Estimates, from a fitted model

# ML-estimated volume per atom [Å³]; ML-estimated energy of formation [eV/atom]; ML-estimated Debye temperature [K]; ML-estimated polycrystalline bulk modulus [GPa]
NBr3O4Cl10: 24.5, -0.12, 140, 8.6
CrH9Br3C3: 13.29, -0.31, 200, 11.4
Cs2As2O5F2: 19.32, -1.98, 200, 20.5
K2CdC4S4N4: 21.3, -0.21, 180, 11.0
rubidium strontium vanadium oxide Rb2Sr3V4O14: 16.53, -2.76, 310, 41.3
CoAs2TeS7: 22.9, -0.19, 230, 23.7
CsZnP (P4/nmm): 28.0, -0.53, 240, 30.7
La2MnGe2Se6O (P-421m, No. 113): 24.8, -1.46, 220, 55
Ho2Be2GeO7: 10.87, -3.23, 550, 177
sodium gadolinium vanadium oxide Na3Gd2V3O12: 13.91, -2.81, 380, 71
K-In compound K3In20: 29.4, -0.13, 140, 29.1
praseodymium pentaphosphide: 21.2, -0.67, 320, 51
LiSb4Rh (I4/mcm, No. 140): 22.4, -0.39, 250, 72
EuCo3B4O12: 9.48, -2.32, 550, 168
zinc calcium oxide Zn2CaO4: 12.34, -1.99, 430, 109
silver neodymium fluoride AgNdF4: 14.77, -3.25, 280, 81
Al16Co3O12F14 (P-1, No. 2): 10.97, -3.10, 600, 120
sodium nickel germanide Na2NiGe: 22.1, -0.18, 240, 31.7
BiH6Cl3O3: 14.39, -0.99, 210, 19.8
ZnH8N2F4: 8.09, -1.26, 410, 32.0
Ge3Au: 19.60, 0.04, 220, 88
Gd2CuTe2Se2O14: 14.10, -1.81, 320, 65
ZrGeRh: 16.50, -1.00, 360, 170
K-Al-Cu-Pt compound KAlCuPt6 (P21/c, No. 14): 16.37, -0.39, 250, 165
lithium zinc antimonide Li2ZnSb: 18.22, -0.52, 290, 38.4
sodium germanide NaGe13: 21.7, 0.00, 300, 60
Sr2VIO7: 15.45, -2.41, 310, 56
barium gadolinium antimonide Ba5Gd9Sb5: 34.7, -0.84, 170, 34.8
Co8S3O9F12: 12.40, -1.88, 380, 61
YPH2Se5: 22.2, -0.66, 200, 22.8
SrEu5.88Bi0.12Si3B6H2O26: 10.75, -3.05, 490, 133
AlCrHO5: 11.33, -2.08, 510, 48.3